At the ML-r2SCAN level, Ga in dilute solid solution in titanium (Ti) [P63/mmc, hexagonal] shows a heat of solution ΔH_sol from the pure element of -1.15 eV.